Properties predicted by machine learning for possibly hypothetical materials

rhombohedral B2MgO4 in R-3c, rhombohedral, (10-110)-oriented surface, from the bulk band edges
functional: ML-r2SCAN meta-GGA
ionization potential: 7.81 eV

Fr2PoCl6 in Fm-3m, (100) surface
functional: ML-r2SCAN+rVV10
surface energy: 0.20 J/m2

crystalline Os on amorphous ZrO2
functional: ML-r2SCAN meta-GGA
remark: a learned potential made the glass; this method failed a lab check
effective work function: 4.56 eV

cubic H6NaRuY in F-43m, cubic
functional: ML-HSE06 hybrid DFT
estimated band gap: 3.94 eV

monoclinic CoPa2S6 in P21/c, monoclinic
functional: ML-HSE06+D3
estimated band gap: 0.96 eV

monoclinic B5MgO10Tl in P21/c, monoclinic
functional: ML-r2SCAN and HSE06
static dielectric constant: 8.6

Rh alloyed with S (T = 500 K)
functional: ML-r2SCAN meta-GGA
free energy of segregation to grain boundaries: -1.59 eV

CoSi3 on amorphous HfO2 with 7 O/nm² between them
functional: ML-r2SCAN meta-GGA
remark: a learned potential made the glass; this method failed a lab check
effective work function: 3.95 eV

monoclinic LaO6SbSr2 in P21/c, monoclinic
functional: ML-r2SCAN meta-GGA
static dielectric constant: 18.9

amorphous SiAlTiOxNy (Si:Al:Ti = 58:38:4, O:N = 74:26)
functional: an ML model of a learned potential
density: 2.70 g/cm³

Tl2Sr2US6 in C2/m
functional: ML-r2SCAN+rVV10
formation energy: -1.52 eV/atom

cubic Al16Ir7Zr6 in Fm-3m, cubic, (100)-oriented surface
functional: ML-RPBE
adsorption energy of OH by RPBE: -2.03 eV

orthorhombic C5H6Br2N2 in Cmce, orthorhombic, (010)-oriented surface
functional: ML-r2SCAN+rVV10
ionization potential: 6.08 eV

monoclinic In4PSSe2 in P2/m, monoclinic, (111)-oriented surface
functional: ML-r2SCAN meta-GGA
work function: 4.21 eV

TaC (100)/1L SnS junction
functional: ML-r2SCAN+rVV10 with HSE06 band edges
remark: this method failed a lab check
electron barrier: 0.54 eV

monoclinic F5MnSr in C2/c, monoclinic, (100)-oriented surface, from the bulk band edges
functional: ML-r2SCAN+U
ionization potential: 7.25 eV